Estimates from a network trained on simulations for known or invented materials (not simulated directly).

Au₂CuS₄Ta (P31m) by ML-DFT-r2SCAN → ΔHf -0.5 eV per atom
BaMn₂O₆Sr (Fm-3m) by ML-r²SCAN+U and HSE06 → static εr 72
As₇Pd₃₂SiSn₄ (P-1) by ML-DFT-r2SCAN → K0 155 GPa
Ba₄NSbTe (I4mm) by ML-r²SCAN and r²SCAN+rVV10 → static εr 26
Al₇Ga₂V₂ (C2/m) by ML-DFT-r2SCAN → elastic shear modulus 68 GPa
O₇P₂Zn₂ (Cm) by ML-DFT-r2SCAN → static εr 9
Hf₂RhTa (P4/mmm), (113) surface by ML-DFT-r2SCAN → workfunction 3.9 eV
Sr₄As₂O(001) on top of AlInN₂(110) [wurtzite (10-10)] by ML-r²SCAN+rVV10 with HSE06 band edges → valence band offset of Sr₄As₂O with respect to AlInN₂ 1.4 eV
Cs₄GdRb₉Se₇Te (P-1) by ML-DFT-HSE06 → predicted band gap Eg 2.6 eV
Tm2SnTe4 (C2/m) by ML-DFT-r2SCAN → isotopically pure average lattice thermal conductivity at room temperature (r2SCAN, BTE) 1.0 W/m-K
amorphous Al85La15 oxide by an ML model of a learned potential → density ρ 3.6 g/cm3
FeN₄Sr₃Y (P2₁) by ML-DFT-r2SCAN → predicted band gap Eg 0.9 eV
Eu₂Nd₂Sm₂Tb₅Y₅ (Pbam) by ML-DFT-r2SCAN → ΔHf 0.0 eV per atom
AlN (P6₃mc), Al-site vanadium by ML-DFT-HSE06 (remark: further charges may be stable) → E(1+/0) - E_VBM 2.3 eV
NbSb₄Zr (P2/m) by ML-DFT-r2SCAN → predicted band gap Eg 0.0 eV
AuCo₄La (P-6m2), (21-30) surface by ML-DFT-r2SCAN → γ_surf 1.4 J m⁻²